Estimates, from a fitted model

# ML-estimated elastic stiffness constant C44 [GPa]; ML-estimated polycrystalline bulk modulus [gigapascals]; ML-estimated thermal conductivity [W/mK]
K2SeI6 | 7.7 14 0.50
Mo3Sb4.76La2.24 | 55 90 3.9
ZnK2S4 | 9.0 23 1.3
Si8Cr5 | 150 170 10
HfAl1.1Pt1.9 | 58 200 15
Zn3Al2(SiO4)3 | 90 180 3.9
Na3ErI6 | 7.1 13 0.57
As0.2Sb0.8 | 33.6 42 6.5
cubic Dy2MnO4 (Fd-3m) | 66 150 3.9
Hf0.828Ge0.092Se | 56 100 2.4